According to ML-DFT-r2SCAN, YVO4 (P-1) has an electronic permittivity by r2SCAN of 4.09.
According to ML-DFT-HSE06, Ba$_2$F$_{30}$Li$_3$TlV$_4$ (P4$_3$, no. 78) has an electronic permittivity of 2.36.
According to ML-DFT-r2SCAN, Be$_6$Mn$_3$RuS$_{12}$Ti (P2$_1$, no. 4) has an electronic permittivity by r2SCAN of 7.22.
At the ML-DFT-HSE06 level, Pb2TeSe (I41/amd) shows an electronic permittivity of 19.7.
According to ML-DFT-r2SCAN, As$_4$O$_{11}$SSb$_4$ (P1, no. 1) has an electronic permittivity by r2SCAN of 4.25.
According to ML-r2SCANh, Al$_2$B$_2$CdO$_7$ (R32, no. 155) has an electronic permittivity of 2.46.
At the ML-DFT-r2SCAN level, BrLaO$_4$Tb$_2$ (P4/mmm, no. 123) shows an electronic permittivity of 4.03.
According to ML-HSE06, on the structure from r2SCAN, NaEu(CO3)2 (Pmc21) has an electronic permittivity of 3.01.
According to ML-r2SCAN+rVV10 and HSE06, Mg$_9$Se$_4$Si$_2$Te$_8$ (P$\bar{1}$, no. 2) has an electronic permittivity of 6.25.
At the ML-DFT-r2SCAN level, Al$_8$O$_{11}$ (Cc, no. 9) shows an electronic permittivity by r2SCAN of 3.32.
According to ML-DFT-HSE06, Ba$_2$Cu$_8$S$_{12}$Ti$_3$ (P$\bar{1}$, no. 2) has an electronic permittivity of 7.11.
According to ML-r2SCAN+U and r2SCAN+U+rVV10, C$_4$H$_{14}$N$_2$O$_{10}$Mo$_2$V$_2$ (P$\bar{1}$, no. 2) has an electronic permittivity of 3.39.
At the ML-HSE06, on the structure from r2SCANh level, AgAlSe$_4$Sn (I$\bar{4}$, no. 82) shows an electronic permittivity in HSE06 of 6.51.
At the ML-DFT-HSE06 level, HgLiNaSe2 (No. 12) shows an electronic permittivity of 5.79.
According to ML-DFT-HSE06, Ba2MgHfS5 (Cmc21) has an electronic permittivity of 5.19.
According to ML-DFT-HSE06, BaCrS$_2$ (P4/nmm, no. 129) has an electronic permittivity of 5.99.